Estimated by a model fitted to DFT

Task: estimate the ML-r²SCAN+rVV10 result for antifluorite Ir2P (100) on a monoclinic MoO2 (010) substrate.
Answer: work of separation 2.39 J/m²

Q: What does ML-r²SCAN+rVV10 give for orthorhombic Co2Si (001) on a tetragonal Ca4Sb2O (001) substrate (remark: this method failed a lab check: work of separation)?
A: The work of separation is 1.58 J/m².

Q: What does ML-r²SCAN+rVV10 give for perovskite Ti3AlN (110) on a cubic BaZrO3 (110) substrate (remark: this method failed a lab check: work of separation)?
A: The work of separation is 2.41 J/m².

Task: estimate the ML-r²SCAN+rVV10 result for tetragonal RbN3 (001) on a rock-salt LiF (100) substrate.
Answer: work of separation 0.18 J/m²

Task: estimate the ML-r²SCAN+rVV10 result for hexagonal Ti2InN (0001) on a cubic Ir (110) substrate.
Answer: work of separation 6.57 J/m²

Task: estimate the ML-r²SCAN+rVV10 result for orthorhombic NiSi (001) on a hexagonal TlInS2 (0001) substrate (remark: this method failed a lab check: work of separation).
Answer: work of separation 0.58 J/m²

Q: What does ML-r²SCAN+rVV10 give for tetragonal WSi2 (101) on a cubic CoSi (110) substrate?
A: The work of separation is 3.51 J/m².

Task: estimate the ML-r²SCAN+rVV10 result for tetragonal Pt3Ge (101) on a cubic Laves phase YPt2 (111) substrate.
Answer: work of separation 4.17 J/m²

Q: What does ML-r²SCAN+rVV10 give for tetragonal VNi3 (112) on a cubic PrB6 (111) substrate?
A: The work of separation is 3.22 J/m².

Q: What does ML-r²SCAN+rVV10 give for B2 TiRe (110) on a hexagonal HfB2 (0001) substrate?
A: The work of separation is 6.16 J/m².

Task: estimate the ML-r²SCAN+rVV10 result for tetragonal CuAu (001) on a tetragonal Ta2Si (112) substrate.
Answer: work of separation 4.05 J/m²

Task: estimate the ML-r²SCAN+rVV10 result for α2-Ti3Al (0001) on a hexagonal YB2 (10-10) substrate.
Answer: work of separation 5.09 J/m²

Task: estimate the ML-r²SCAN+rVV10 result for tetragonal MgF2 (110) on an orthorhombic PdS2 (001) substrate.
Answer: work of separation 0.24 J/m²

Q: What does ML-r²SCAN+rVV10 give for Mg-ended MgB2 (0001) covered by Ce (111) (remark: this method has passed no lab check, and failed one on pairs that react)?
A: The work of separation is 2.01 J/m².

Q: What does ML-r²SCAN+rVV10 give for Cmcm SrSn(111) on I4/mmm Bi2O2Se(101) (remark: this method failed a lab check: work of separation)?
A: The work of separation is 0.95 J/m².

Task: estimate the ML-r²SCAN+rVV10 result for cubic Laves phase ScNi2 (111) on a hexagonal LaGa2 (0001) substrate.
Answer: work of separation 3.35 J/m²

Q: What does ML-r²SCAN+rVV10 give for tetragonal Pt3Ge (112) on a CsCl-type NdHg (110) substrate?
A: The work of separation is 3.48 J/m².

Q: What does ML-r²SCAN+rVV10 give for P63/mmc Zr(0001) on P63/mmc NiSb(10-11)?
A: The work of separation is 3.46 J/m².

Task: estimate the ML-r²SCAN+rVV10 result for cubic FeCo (110) on an orthorhombic OsP2 (010) substrate (remark: this method failed a lab check: work of separation).
Answer: work of separation 3.68 J/m²

Task: estimate the ML-r²SCAN+rVV10 result for tetragonal Cu2ZnGeS4 (001) on a cubic BaF2 (111) substrate.
Answer: work of separation 0.41 J/m²

Task: estimate the ML-r²SCAN+rVV10 result for trigonal Ti3O (0001) on a hexagonal TaS2 (0001) substrate.
Answer: work of separation 3.41 J/m²

Q: What does ML-r²SCAN+rVV10 give for hexagonal YB2 (11-20) on a cubic ZnGa2O4 (100) substrate (remark: this method failed a lab check: work of separation)?
A: The work of separation is 3.47 J/m².

Task: estimate the ML-r²SCAN+rVV10 result for orthorhombic NiSi (001) on a tetragonal TaAs (101) substrate.
Answer: work of separation 3.11 J/m²

Q: What does ML-r²SCAN+rVV10 give for bcc Na (110) on a monoclinic NbSb2 (001) substrate?
A: The work of separation is 1.47 J/m².